Formula & Symmetry & Functional & Result \\
\hline
PtTe15O48 & R-3 & ML-r2SCAN+rVV10 & K_0 119 GPa \\
Ni5Rh4Ir & C2/m & ML-DFT-r2SCAN & ħω_p 4.89 eV \\
Ag2PdCl6 & R-3 & ML-r2SCAN+rVV10 & m_h* 3.6 mₑ \\
ZnRu5Sc6(123) surface & Immm & ML-DFT-r2SCAN & electron work function 4.03 eV \\